formula	theory	remark	result
amorphous Al87Ti13 oxide	ML-r2SCAN	a learned potential made the glass	predicted gap with tail states 3.2 eV
amorphous Ge18Si21Te43Se18	ML-r²SCAN+D3	a learned potential made the glass	predicted band gap excluding tail states 1.3 eV
amorphous As30Si3S44Se23	ML-r²SCAN+D3	a learned potential made the glass	predicted band gap excluding tail states 2.0 eV
amorphous AsS$_{4}$	ML-r²SCAN+D3	a learned potential made the glass	predicted band gap excluding tail states 2.2 eV
amorphous Te-Si-As-Se (15 at.% Si, 8 at.% As and 6 at.% Se, balance Te)	ML-HSE06	a learned potential made the glass	predicted band gap excluding tail states 1.5 eV
amorphous S-Si-As-Sb-Se (16 at.% Si, 14 at.% As, 12 at.% Sb and 6 at.% Se, balance S)	ML-HSE06	a learned potential made the glass	predicted band gap excluding tail states 2.7 eV
amorphous Ge27Se3Te28S42	ML-HSE06	a learned potential made the glass	predicted band gap excluding tail states 2.0 eV
amorphous Te-Ge-Se-Sb (39 at.% Ge, 12 at.% Se and 6 at.% Sb, balance Te)	ML-HSE06	a learned potential made the glass	predicted band gap excluding tail states 1.3 eV
amorphous As-Sb-Te-Se-Ge (22 at.% Sb, 14 at.% Te, 13 at.% Se and 12 at.% Ge, balance As)	ML-HSE06	a learned potential made the glass	predicted band gap excluding tail states 1.4 eV
amorphous Si$_{26.1}$Al$_{8.6}$Ti$_{1.1}$O$_{58.5}$N$_{5.8}$	ML-r2SCAN	a learned potential made the glass	predicted gap with tail states 3.0 eV
amorphous Se-Ge-As-Sb (26 at.% Ge, 25 at.% As and 11 at.% Sb, balance Se)	ML-r²SCAN+D3	a learned potential made the glass	predicted band gap excluding tail states 1.3 eV
amorphous Ga-As-Si (8 at.% As and 5 at.% Si, balance Ga)	ML-r²SCAN+D3	a learned potential made the glass	predicted band gap excluding tail states 1.7 eV